A fitted model's guesses for known or invented materials:

calcium oxide (CaO) [Fm3̄m], N(O) defect, in the growth regime where the defect forms most readily by ML-r²SCAN with HSE06 band edges (remark: further charges may be stable) -> formation energy for E_F in the middle of the band gap 0.92 eV
La₆SbN₃P₂ [C2/m] by ML-r²SCAN+rVV10 -> rigidity modulus 42.4 GPa
RbNa₂ intermetallic [P6/mmm] by ML-DFT (r2SCAN) -> Drude plasma energy ħΩ_p 3.94 eV
Y₂Cu₅Bi intermetallic [Cmcm] by ML-DFT (r2SCAN) -> Drude plasma energy ħΩ_p 3.24 eV
gallium(III) telluride (Ga₂Te₃) [Cc] by ML-DFT (r2SCAN) -> average linear thermal expansivity at T = 300 K 10.6 ppm/K
amorphous As30Se70 by ML-DFT (r2SCAN) (remark: a learned potential made the glass) -> static dielectric constant 10.3
magnesium titanium oxide Mg₁₁Ti₄O₁₆ [C2] by ML-r²SCAN+U -> estimated band gap E_g 1.02 eV
hafnium (Hf) [P6₃/mmc], dilute Cu impurity by ML-DFT (r2SCAN) -> heat of solution with respect to the pure elemental solute 0.66 eV
crystalline V₃TiN₄ electrode on a-Al₂O₃ by ML-DFT (r2SCAN) (remark: a learned potential made the glass) -> unrelaxed W_ad 1.14 J/m²
cubic FeNi₃(100)/tetragonal BaHfN₂(001) interface by ML-r²SCAN+rVV10 with HSE06 band edges (remark: this method failed a lab check) -> Φ_Bn 0.71 eV
a-Te₀.₈₈Ge₀.₁₂ by ML-r²SCAN+D3 (remark: a learned potential made the glass) -> estimated band gap excluding tail states 0.89 eV
WSi2 on 4H-SiC(0001) by ML-DFT (r2SCAN) -> interfacial energy per unit area (γ_int) 2.44 J/m²